These calculated values have been blurred a little, so none is exact

{"formula": "ferroelectric orthorhombic HfO2", "case": "substitutional magnesium on the hafnium site adjacent to substitutional aluminum on the hafnium site", "xc": "approximate hybrid DFT (HSE06)", "remark": "the host may rearrange around Al_Hf–Mg_Hf(-1); the host may rearrange around Mg_Hf(0)", "binding energy of the complex (Al_{Hf}^{-} + Mg_{Hf}^{0} -> (Al_{Hf}-Mg_{Hf})^{-}, positive means attraction) [eV]": 1.05}
{"formula": "corundum (Al2O3)", "case": "substitutional magnesium on the aluminum site adjacent to substitutional fluorine on the oxygen site", "xc": "approximate hybrid DFT (HSE06)", "binding energy of the complex (neutral defects, positive means attraction) [eV]": 8.54}